Estimates, from a fitted model

At room temperature, CoRu2 has an ML-estimated Young's modulus of 462 GPa.